## CrCaMnV (P4mm, #99)
ML-r2SCAN results
ΔHf: 0.1 eV atom⁻¹

## Al2HgTe3S (P1, #1), at 300 K
ML-r2SCAN results
isotopically pure lattice thermal conductivity: 1.7 W/mK

## Fr3Li3CuP4Se3S9 (P1)
ML-r2SCAN+rVV10 results
ΔHf: -0.8 eV atom⁻¹

## film of cubic Xe(111) on tetragonal CaHBr(001)
ML-r2SCAN+rVV10 results
remark: this method failed a lab check
work of separation: 0.1 J/m²